Surrogate-model predictions

{"formula": "film of Ni₂B(211) on Sn₂S₃(001)", "xc": "ML-r2SCAN+rVV10", "remark": "this method failed a lab check: work of separation", "W_sep [J/m²]": 1.34}
{"formula": "film of hexagonal C(0001) on NiSi(111)", "xc": "ML-r2SCAN+rVV10", "W_sep [J/m²]": 0.73}
{"formula": "film of ThSe(100) on MgCu₂(100)", "xc": "ML-r2SCAN+rVV10", "W_sep [J/m²]": 1.58}
{"formula": "interface between Tl(0001) and Ti-terminated Ti₂SC(0001)", "xc": "ML-r2SCAN+rVV10", "remark": "this method has passed no lab check, and failed one on pairs that react", "W_sep [J/m²]": 2.3}
{"formula": "film of CoGa(110) on Nb₅Si₃(100)", "xc": "ML-r2SCAN+rVV10", "W_sep [J/m²]": 3.52}
{"formula": "film of RuSi(110) on RbH(110)", "xc": "ML-r2SCAN+rVV10", "W_sep [J/m²]": 1.06}
{"formula": "film of WC(101̄0) on RuO₂(100)", "xc": "ML-r2SCAN+rVV10", "W_sep [J/m²]": 2.54}
{"formula": "film of InGaAs₂(001) [zincblende (100)] on cubic CdS(100)", "xc": "ML-r2SCAN+rVV10", "W_sep [J/m²]": 1.74}
{"formula": "Pa-3 SrN2O6(100) on Fm-3m CaO(100)", "xc": "ML-r2SCAN+rVV10", "W_sep [J/m²]": 0.4}
{"formula": "film of Ti₃O(101̄1) on ZrSi₂(010)", "xc": "ML-r2SCAN+rVV10", "W_sep [J/m²]": 4.51}
{"formula": "interface between Pb(001) and SnO(001)", "xc": "ML-r2SCAN+rVV10", "remark": "this method failed a lab check: a work of adhesion's change between two substrates", "W_sep [J/m²]": 0.32}
{"formula": "film of NbP(101) on β-Co(111)", "xc": "ML-r2SCAN+rVV10", "W_sep [J/m²]": 3.77}